ML-HSE06 gives tetragonal ordered Cd0.5Zn0.5MnO2 [I-4, tetragonal] an ε∞ of 4.22. ML-r2SCAN predicts that cubic Tl2SiF6 [Fm-3m, cubic] has an ε∞ of 2.55. ML-HSE06 gives Na6Li4Ti5Cr11O32 [P-1] an ε∞ of 4.10. ML-r²SCAN and HSE06 predicts that orthorhombic Rb2WO2F4 [Ama2, orthorhombic] has an ε∞ of 2.30. ML-r2SCAN predicts that hexagonal Bi(IO3)3 [P6_3, hexagonal] has an ε∞ of 4.15. ML-r2SCAN predicts that trigonal CeThO4 [P-3m1, trigonal] has a r2SCAN high-frequency relative permittivity of 5.78. ML-r2SCAN predicts that orthorhombic ScSeCl [Pmmn, orthorhombic] has a r2SCAN high-frequency relative permittivity of 5.54. ML-r²SCAN and HSE06 gives triclinic NaCuGe2F11 [P-1, triclinic] an ε∞ of 2.07. ML-HSE06, on the structure from r²SCAN gives monoclinic PdTi7Si16O46(O2) [P2, monoclinic] an ε∞ of 3.20. ML-r2SCAN predicts that orthorhombic KSbO3 [P2_12_12_1, orthorhombic] has a r2SCAN high-frequency relative permittivity of 3.05. ML-HSE06 gives monoclinic C13H14N4S [Pc, monoclinic] an ε∞ of 3.00. ML-r2SCAN gives monoclinic Ti3SbAc3O13 [Cm, monoclinic] a r2SCAN high-frequency relative permittivity of 5.04.